1. melt-quenched amorphous In<sub>0.21</sub>Ge<sub>0.37</sub>Te<sub>0.15</sub>S<sub>0.27</sub>: ML-r²SCAN (remark: a learned potential made the glass) static dielectric constant 28
2. melt-quenched amorphous Si<sub>0.84</sub>Pb<sub>0.16</sub>O<sub>1.84</sub>: ML-r²SCAN (remark: a learned potential made the glass) static dielectric constant 5.6